Formula & Space group & Case & Method & Result \\
\hline
SrMoO$_{3}$(SeO$_{3}$) & P2$_{1}$/c, monoclinic & (11-1) surface plane, from the bulk band edges & ML-r2SCAN meta-GGA & electron affinity χ 3.7 eV \\
tantalum platinum carbide Ta$_{8}$Pt$_{2}$C$_{7}$ & P-3m1, trigonal & - & ML-r2SCAN meta-GGA & reflectance at 633 nm 61 % \\
Co(PO3)2 & Pc & - & ML-r2SCAN meta-GGA & estimated band-gap deformation potential dE_g/d ln V 1.1 eV \\
AlBi6O3 & #131 & - & ML-r2SCAN meta-GGA & magnetization M 0.00 μB/atom \\